Estimates, from a fitted model

# ML-estimated formation energy [eV/atom]; ML-estimated melting point [K]; ML-estimated bulk modulus [GPa]; ML-estimated Debye temperature Θ_D [K]; ML-estimated polycrystalline Young's modulus [GPa]
SrH2SeO5 = -1.63, 923, 48.9, 350, 59
SrSeS4 (Pnma) = -0.83, 830, 29.4, 240, 36.9
MnCu2SnBi6Se13 = -0.39, 950, 40.7, 170, 44.5
NbMo2N9 (P21/m) = -0.09, 976, 45.9, 340, 74
LiDyV4Ge5C = -0.48, 1683, 128, 450, 201
BaAlSiO4F = -3.56, 1823, 100, 500, 141
ZrHg6Se5I6Cl12 = -0.67, 564, 15.6, 120, 19.7
LuAg5 = -0.18, 1240, 96, 220, 92
ZrOCl = -2.83, 1363, 40.7, 290, 70
Fe1.8Cr0.2S3 = -0.58, 1298, 83, 420, 122
Tb3Nb2Fe7O18 = -2.50, 1717, 156, 460, 166
Cs2WF6 (P-3m1) = -2.93, 896, 22.1, 180, 29.6
Au2CN3F = 0.22, 584, 26.4, 150, 25.2
NiH8SeO8 (P21/c) = -1.04, 556, 32.8, 400, 43.9
Nb5V6 = -0.06, 2095, 165, 300, 103
AgHCl2 = -0.65, 385, 20.4, 140, 13.4
YSi3 = -0.43, 1356, 91, 470, 134
PrInS3 = -1.56, 1449, 75, 280, 78
GeO = -1.41, 1023, 39.6, 380, 74
Cs3HgSO5 = -1.68, 861, 25.0, 150, 25.6
FCr2 (Fd-3m) = -1.11, 1600, 123, 420, 139
CsAlH4 = -0.31, 519, 9.1, 190, 13.8
Zr3Ir4 = -0.84, 2106, 218, 250, 156
In0.91Sn0.09 = -0.06, 411, 41.5, 120, 20.8